# Machine-learning estimates for known or invented materials

We ran ML-r²SCAN on amorphous Ta–Si–Y–O (15.3 at.% Ta, 10.2 at.% Si, 6.4 at.% Y and 68.2 at.% O) (remark: a learned potential made the glass) and found that its energy of formation is -3.10 eV atom⁻¹. We ran ML-r²SCAN on amorphous La–Si–Ti–O (24.7 at.% La, 10.9 at.% Si, 1.9 at.% Ti and 62.5 at.% O) (remark: a learned potential made the glass) and found that its energy of formation is -3.47 eV atom⁻¹. We ran ML-r²SCAN on amorphous Se56Sr44 oxynitride with 17% N (remark: a learned potential made the glass) and found that its energy of formation is -1.99 eV atom⁻¹. We ran ML-r²SCAN on amorphous Al50La21Mg18Si11 oxide (remark: a learned potential made the glass) and found that its energy of formation is -3.21 eV atom⁻¹.